I4/mcm W2B(001) on I-42d CdGeAs2(110) / ML-r2SCAN+rVV10 / interface dipole (ID): 0.74 eV
LaTi18In2Ni3N6 (R-3) / ML-DFT (r2SCAN) / optical reflectivity R at 450 nm: 50.0 %